Surrogate-model predictions

We ran ML-estimated DFT-HSE06 on F on the O site paired with a Be interstitial defect (F_{O}–Be_{i}) in InGaZnO4 in P2/m (ordered alloy) and found that its binding energy of the complex (EF at the VBM, positive if bound) is -0.71 eV.

We ran ML-estimated DFT-HSE06 on In on La's site next to interstitial Na in rhombohedral LaAlO3 in R-3c and found that its binding energy of the complex (In_{La}× + Na_{i}• -> (In_{La}-Na_{i})•, positive if bound) is 0.29 eV.

When Si on the O site paired with Si on the O site (Si_{O}–Si_{O}) in fluorite CeO2 is calculated with ML-DFT-HSE06, the binding energy of the complex (Si_{O}× + Si_{O}•• -> (Si_{O}-Si_{O})••, positive if bound) is 2.98 eV.

We ran surrogate DFT-HSE06 on Ge on the Ga site paired with Zn on the Ga site (Ge_{Ga}–Zn_{Ga}) in GaN and found that its binding energy of the complex (EF at midgap, positive if bound) is 0.52 eV.

When Fe on the Hf site paired with the O vacancy (Fe_{Hf}–V_{O}) in HfSiO4 in I4_1/amd is calculated with ML-estimated DFT-HSE06, the binding energy of the complex (Fe_{Hf}′ + V_{O}•• -> (Fe_{Hf}-V_{O})•, positive if bound) is 1.34 eV.

When substitutional Si paired with substitutional vanadium in diamond (C) is calculated with ML-DFT-HSE06, the binding energy of the complex (Si_{C}× + vanadium_{C}• -> (Si_{C}-vanadium_{C})•, positive if bound) is -1.13 eV.

When Li on Zn's site next to Sc on Zn's site in wurtzite ZnO in P63mc is calculated with ML-estimated DFT-HSE06, the binding energy of the complex (Li_{Zn}′ + Sc_{Zn}• -> (Li_{Zn}-Sc_{Zn})×, positive if bound) is 0.59 eV.

When Fe on the Ga site paired with Si on the Ga site (Fe_{Ga}–Si_{Ga}) in β-Ga2O3 in C2/m is calculated with ML-predicted DFT-HSE06, the binding energy of the complex (EF at the CBM, positive if bound) is 0.47 eV.

When S on the As site paired with Ti on the Ga site (S_{As}–Ti_{Ga}) in GaAs is calculated with surrogate DFT-HSE06, the binding energy of the complex (S_{As}• + Ti_{Ga}× -> (S_{As}-Ti_{Ga})•, positive if bound) is 0.19 eV.

When a Mn interstitial defect paired with a N interstitial defect (Mn_{i}–N_{i}) in Si is calculated with surrogate DFT-HSE06, the binding energy of the complex (Mn_{i}• + N_{i}× -> (Mn_{i}-N_{i})•, positive if bound) is 2.12 eV.

When Lu on the Hf site paired with an O interstitial (Lu_{Hf}–O_{i}) in monoclinic HfO2 is calculated with ML-predicted DFT-HSE06, the binding energy of the complex (Lu_{Hf}′ + O_{i}•• -> (Lu_{Hf}-O_{i})•, positive if bound) is 0.91 eV.

We ran estimated DFT-HSE06 on Zr on the Sr site paired with Zr on the Sr site (Zr_{Sr}–Zr_{Sr}) in tetragonal SrTiO3 in I4/mcm and found that its binding energy of the complex (EF at midgap, positive if bound) is 0.09 eV.

When Si on the W site paired with an O interstitial defect (Si_{W}–O_{i}) in 2H-WSe2 is calculated with ML-estimated DFT-HSE06, the binding energy of the complex (EF at midgap, positive if bound) is 0.51 eV.

When C on the Mo site paired with Cl on the S site (C_{Mo}–Cl_{S}) in 2H-MoS2 in P6_3/mmc is calculated with surrogate DFT-HSE06, the binding energy of the complex (C_{Mo}′ + Cl_{S}• -> (C_{Mo}-Cl_{S})×, positive if bound) is 1.18 eV.

We ran ML-estimated DFT-HSE06 on Mg on the In site paired with Y on the In site (Mg_{In}–Y_{In}) in InP and found that its binding energy of the complex (EF at the VBM, positive if bound) is 0 eV.

When Ge on the Si site paired with a Be interstitial defect (Ge_{Si}–Be_{i}) in α-quartz SiO2 is calculated with ML-estimated DFT-HSE06, the binding energy of the complex (Ge_{Si}′ + Be_{i}× + e⁻ -> (Ge_{Si}-Be_{i})′′, positive if bound) is 1.29 eV.